Machine-learning estimates, not calculations

- MnIr(101) [P4/mmm]/ZrB<sub>2</sub>(11-20) [P6/mmm] junction: estimated r2SCAN+rVV10 ideal work of separation 4 J/m²
- CrSi<sub>2</sub>(10-10) [P6<sub>2</sub>22]/Ba<sub>2</sub>ZrO<sub>4</sub>(001) [I4/mmm] junction: estimated r2SCAN+rVV10 ideal work of separation 1.9 J/m²
- Co<sub>2</sub>FeAl(110) [Fm-3m]/ScPd<sub>3</sub>(110) [Pm-3m] junction: estimated r2SCAN+rVV10 ideal work of separation 3.8 J/m²
- PrN(100) [Fm-3m]/LaOBr(001) [P4/nmm] junction: estimated r2SCAN+rVV10 ideal work of separation 0.3 J/m²
- Pm-3m AuZn(110) on F-43m AlP(110): estimated r2SCAN+rVV10 (remark: this method failed a lab check: work of separation) ideal work of separation 1.5 J/m²
- CoSn(10-10) [P6/mmm]/ZrPtGe(100) [Pnma] junction: estimated r2SCAN+rVV10 ideal work of separation 3.4 J/m²
- Fe(110) [Im-3m]/CdSnAs<sub>2</sub>(110) [I-42d] junction: estimated r2SCAN+rVV10 (remark: this method failed a lab check: work of separation) ideal work of separation 2.3 J/m²
- Ti<sub>6</sub>Ge<sub>5</sub>(011) [Ibam]/BaMg<sub>2</sub>Bi<sub>2</sub>(10-11) [P-3m1] junction: estimated r2SCAN+rVV10 (remark: this method failed a lab check: work of separation) ideal work of separation 1.3 J/m²
- Sc-terminated ScB<sub>2</sub>(11−21) covered by Al(001): estimated r2SCAN+rVV10 (remark: this method has passed no lab check, and failed one on pairs that react) ideal work of separation 2.1 J/m²
- Fdd2 Ba3P4(110) on Fm-3m SnF3(100): estimated r2SCAN+rVV10 ideal work of separation 1 J/m²
- Ga<sub>2</sub>AsP(100) [P-4m2] [zincblende (110)]/CaSnO<sub>3</sub>(01-12) [R-3] junction: estimated r2SCAN+rVV10 ideal work of separation 1.2 J/m²
- Au(110) [Fm-3m]/TiGa<sub>3</sub>(001) [I4/mmm] junction: estimated r2SCAN+rVV10 ideal work of separation 2.7 J/m²
- Ta<sub>5</sub>B<sub>6</sub>(010) [Cmmm]/PdSi(101) [Pnma] junction: estimated r2SCAN+rVV10 ideal work of separation 3.8 J/m²
- ZrSi<sub>2</sub>(010) [Cmcm]/LaZn(110) [Pm-3m] junction: estimated r2SCAN+rVV10 ideal work of separation 2.7 J/m²
- Fm-3m Co(100) on I-42m Cu2CdGeTe4(001): estimated r2SCAN+rVV10 (remark: this method failed a lab check: work of separation) ideal work of separation 2.2 J/m²
- KBr(110) covered by Rh(111): estimated r2SCAN+rVV10 (remark: this method failed a lab check: a work of adhesion's change between two substrates) ideal work of separation 0.6 J/m²